Machine-learning estimates, not calculations

crystal; method; remark; work of separation [J/m²]
K2Se(110) deposited on HoNiSb(110); ML-predicted r2SCAN+rVV10; -; 0.9
BaNbO3(100) deposited on RbHoS2(0001); ML-predicted r2SCAN+rVV10; this method failed a lab check: work of separation; 0.5
LaRh(010) deposited on AgCoO2(0001); ML-predicted r2SCAN+rVV10; this method failed a lab check: work of separation; 2.8
cubic TaN(100) deposited on BaS(100); ML-predicted r2SCAN+rVV10; this method failed a lab check: work of separation; 1
AlTi4N3(0001) deposited on WB2(10-12); ML-predicted r2SCAN+rVV10; -; 5.1
Al(111) deposited on Ac2O3(0001); ML-predicted r2SCAN+rVV10; this method failed a lab check: work of separation; 1.1
MoN(11-20) deposited on Mg2NF(101); ML-predicted r2SCAN+rVV10; this method failed a lab check: work of separation; 1.4
Hf(0001) deposited on Dy(0001); ML-predicted r2SCAN+rVV10; -; 3